Estimated by a model fitted to DFT

Manganese substituting for aluminum beside boron in place of one aluminum atom in wurtzite AlN was studied in ML-estimated HSE06, where its binding energy of the neutral pair equals 0.26 eV.